Throughout this document, values are a machine-learned model's estimates of what the named functional would produce, not calculations or measurements. Some random noise has been added.

Property: dopant segregation energy; system: the O interstitial at the boundary between Ge(100) and a film of LaZn5 (relaxed from COD 2233312) (remark: an idealized interface); surrogate r²SCAN value: -1.6 eV.
For the interface segregation energy (referenced to the dopant inside the semiconductor, negative if the best interface site attracts it) of an interstitial Hf atom sitting between the Mg (hcp) film and the SiGe(100) surface (remark: an idealized interface), surrogate r²SCAN yields -2.74 eV.
Applied to substitutional Sn on the Si site located at the Si(110)/Nb boundary (remark: an idealized interface), surrogate r²SCAN gives the segregation energy (final minus initial energy as the dopant leaves the semiconductor interior for the best interface site) as about -0.08 eV.
For the Sc (hcp)/SiGe(110) heterointerface hosting substitutional As on the Si site (remark: an idealized interface), the energy of segregation (dopant at the optimal interface site minus dopant in the semiconductor) at the surrogate r²SCAN level of theory is about -1.32 eV.
According to surrogate r²SCAN, the segregation energy (energy change on moving the dopant from inside the semiconductor to its most stable interface site) for Be at a site normally held by Ge at the interface of RhGe on Ge(100) (remark: an idealized interface) equals -0.4 eV.
Estimated segregation energy (dopant energy at the best interface site minus that inside the semiconductor) for the Sn (white tin)/Si(110) interface with Ge substituting for Si (remark: an idealized interface) (surrogate r²SCAN): about 0.0 eV.
In this work, the energy of segregation (dopant at the optimal interface site minus dopant in the semiconductor) for Re on Si(100) with the Sn_Si substitutional defect at the interface (remark: an idealized interface) at the surrogate r²SCAN level is about -0.37 eV.
According to surrogate r²SCAN, the segregation energy (minimum dopant energy over interface sites minus its energy within the semiconductor) for Al substituting for Si placed at the VGe2-on-SiGe(110) interface (remark: an idealized interface) equals -0.8 eV.
The segregation energy (final minus initial energy as the dopant leaves the semiconductor interior for the best interface site) that surrogate r²SCAN assigns to the C-on-Ge substitution at the interface between Yb and Ge(110) (remark: an idealized interface) is -0.83 eV.
Our surrogate r²SCAN estimate of the dopant segregation energy for a single Se atom replacing Si at the buried interface of Y2Au-covered Si(100) (remark: an idealized interface) is -4.0 eV.
Next is an interface between HfZn2 and Si(110) containing a single Ru interstitial (remark: an idealized interface), where surrogate r²SCAN puts the segregation energy (energy change on moving the dopant from inside the semiconductor to its most stable interface site) at -3.27 eV.
[surrogate r²SCAN] The best-site segregation energy (interface minus semiconductor interior) for the F_i defect at the interface between GdSi (FeB type) and Ge(110) (remark: an idealized interface) is -3.49 eV.
Using surrogate r²SCAN, we find that the segregation energy for a single Hf interstitial at the Si(100) face beneath a layer of Mo2B (remark: an idealized interface) is about -2.43 eV.
Our surrogate r²SCAN estimate of the segregation energy for substitutional In on the Si site at the interface of Y on Si(110) (remark: an idealized interface) is about -0.8 eV.
